Calculated results with some random noise added

| Formula | Symmetry | Case | Theory | Remark | Result |
|---|---|---|---|---|---|
| monoclinic Ga2O3 | - | Hf occupying one Ga site paired with the Fe_Ga substitutional defect at nearest-neighbour distance | approximate HSE06 | - | fixed-charge binding energy for Fe_Ga(0) + Hf_Ga(+1) → Fe_Ga–Hf_Ga(+1) -0.67 eV |
| wurtzite GaN | P63mc | complex of the C-on-N substitution and the Sc-on-Ga substitution at nearest-neighbour separation | approximate HSE06 | - | thermodynamic +3/0 level above the valence band -0.08 eV |
| HfO2 | Pca21 | substitutional Mg on the Hf site directly beside Zr substituting for Hf | approximate HSE06 | the host may rearrange around Mg_Hf–Zr_Hf(+1) | transition level above valence band (+1/0) 0.36 eV |
| HfZrO4 | Pc | Si on the Hf sublattice and La occupying one Hf site on neighbouring sites, an ordered alloy | approximate HSE06 | La_Hf–Si_Hf(-1) can rearrange into a lower defect | transition level above valence band (0/-1) 1.11 eV |
| SiC | P63mc | B substituting Si and migrating via a Si vacancy carrying total charge -2, 4H, unpaired electrons: 3 | approximate r2SCAN | - | migration barrier (within the (0 0 1) plane) 3.39 eV |
| HfSiO4 | I41/amd | Al on Si's site next to Al on Si's site | approximate HSE06 | - | neutral binding energy 1.07 eV |
| bixbyite Y2O3 | - | complex of Si substituting for Y and Si on the Y site | approximate HSE06 | the host may rearrange around Si_Y–Si_Y(0) | energy released by the reaction Si_Y(-1) + Si_Y(+1) → Si_Y–Si_Y(0) 0.74 eV |
| α-quartz SiO2 | - | substitutional N on the O site and a single Sn atom replacing Si on neighbouring sites | approximate HSE06 | the host may rearrange around N_O–Sn_Si(+3); N_O–Sn_Si(+3) may not be converged | binding energy when E_F lies at the valence band's top 1.04 eV |
| diamond cubic Si | Fd-3m | complex of the Ga_Si substitutional defect and a vacancy on the Si sublattice at nearest-neighbour separation | approximate HSE06 | at or just beyond a band edge in HSE06 | energy of the -1/-2 transition below the conduction band bottom 0.37 eV |
| baddeleyite (ZrO2) | - | complex of a Ga_Zr substitution and substitutional strontium on the zirconium sublattice | approximate HSE06 | the host may rearrange around Ga_Zr–Sr_Zr(0); the host may rearrange around Sr_Zr(0) | binding energy with pair and constituents neutral 1.52 eV |
| β-Si3N4 | P63/m | B on Si's site next to interstitial O | approximate HSE06 | B_Si–O_i(0) can rearrange into a lower defect; B_Si–O_i can rearrange into a lower defect | fixed-charge binding energy (q = 0) 0.99 eV |
| α-Al2O3 | - | C on Al's site next to C on O's site | approximate HSE06 | a level of C_Al–C_O may be missing | charge-conserving binding energy for C_Al(0) + C_O(-1) → C_Al–C_O(-1) 5.19 eV |
| rutile GeO2 | - | interstitially diffusing B with charge +3 | approximate r2SCAN | - | migration barrier (along [0 0 1]) 0.72 eV |
| diamond | - | Sn_C substitutional defect as a nearest neighbour of an empty C lattice site | approximate HSE06 | - | binding energy (positive if they attract) (Sn_C(0) + v_C(-2) → Sn_C–v_C(-2)) 11.07 eV |
| crystalline InGaZnO4, with Ga and Zn ordered in rows | - | 1NN complex of the O_i defect with O at an interstitial site | approximate HSE06 | - | charge-conserving binding energy for O_i(0) + O_i(0) → O_i–O_i(0) -0.12 eV |
| zircon, ZrSiO4 | - | vacant O site beside an O vacancy | approximate HSE06 | - | energy released by the reaction v_O(-1) + v_O(-1) → v_O–v_O(-2) 0.54 eV |
| rutile SnO2 | - | complex of N substituting for O and a Nb_Sn substitution | approximate HSE06 | - | transition level above valence band (+1/0) 1.26 eV |
| rhombohedral YOF | - | +3 state of Mn on interstitial sites, unpaired electrons: 4 | approximate r2SCAN | r2SCAN's barrier changed by +0.32 eV from the smaller supercell to the larger, so it may not be converged in the cell's size; In r2SCAN a form with the displaced host atom further from the guest, or the host further rearranged, lies up to 0.4 eV below the lowest compact form; In r2SCAN the search met a form with two or more host atoms on other elements' sites, 2.9 eV under the path's top; The r2SCAN search in 96 sites also met a path whose top is at only about 2.0 eV; The lowest form's or the saddle's largest moves, in the smaller cell and then in HSE06, add up to over 0.8 Å, so HSE06's value is less sure | rate-limiting migration barrier (within the (0 0 1) plane) 3.08 eV |